ML-HSE06 predicts that C on Sb's site in TaFeSb (F-43m) (remark: further charges may be stable) has a transition level above valence band (0/-1) of 0.7 eV.
ML-r2SCAN with HSE06 band edges gives a missing nitrogen atom in trigonal Ca₃TaAl₄N₁₁ (P3m1) (remark: further charges may be stable) a transition level above valence band (0/-1) of 1.8 eV.
ML-r2SCAN+rVV10 with HSE06 band edges predicts that C on S's site in Ge4Se3S (P-1) (remark: further charges may be stable) has a transition level above valence band (0/-1) of 0.3 eV.
ML-DD-RSH-CAM gives W on Ta's site in Mg2TaO4 (Cc) (remark: further charges may be stable) a transition level above valence band (0/-1) of 2.2 eV.
ML-HSE06 predicts that N on O's site in Sr3InRhO6 (R-3c) (remark: further charges may be stable) has a transition level above valence band (0/-1) of 1.6 eV.
ML-HSE06 predicts that K vacancy in K2CdGeTe2Se2 (C2) (remark: further charges may be stable) has a transition level above valence band (0/-1) of 0.3 eV.
ML-DD-RSH-CAM predicts that an indium antisite on the lanthanum site in orthorhombic LaInTe₃ (Cmc2₁) (remark: further charges may be stable) has a transition level above valence band (0/-1) of 1.2 eV.
ML-HSE06 gives Bi vacancy in Bi(TeO3)Cl (Pnma) (remark: further charges may be stable) a transition level above valence band (0/-1) of 1.4 eV.
ML-r2SCAN with HSE06 band edges predicts that a nitrogen-for-sulfur substitution in cubic HfS₂O₈ (P2₁3) (remark: further charges may be stable) has a transition level above valence band (0/-1) of 2.6 eV.
ML-HSE06 gives a missing oxygen atom in triclinic Au₃InO₆ (P-1) (remark: further charges may be stable) a transition level above valence band (0/-1) of 1.9 eV.
ML-HSE06 predicts that a missing lithium atom in monoclinic LiZnBeAlS₄ (Pc) (remark: further charges may be stable) has a transition level above valence band (0/-1) of 0.6 eV.
ML-r2SCAN+rVV10 with HSE06 band edges predicts that a phosphorus-for-sulfur substitution in trigonal MoSeS (P-3m1) (remark: further charges may be stable) has a transition level above valence band (0/-1) of 0.1 eV.
ML-r2SCAN with HSE06 band edges gives a vanadium-for-tantalum substitution in hexagonal perovskite Ba₅Ta₄O₁₅ (remark: further charges may be stable) a transition level above valence band (0/-1) of 3.4 eV.
ML-HSE06 predicts that Li on O's site in Mg2ZnO3 (P-3m1) (remark: further charges may be stable) has a transition level above valence band (0/-1) of 4.3 eV.
ML-r2SCAN with HSE06 band edges gives a scandium-for-aluminum substitution in tetragonal CuAl₃P₂Se₂ (P-4m2) (remark: further charges may be stable) a transition level above valence band (0/-1) of 1.9 eV.
ML-DD-RSH-CAM gives a silicon-for-arsenic substitution in boron subarsenide (B₆As) (remark: further charges may be stable) a transition level above valence band (0/-1) of 0.7 eV.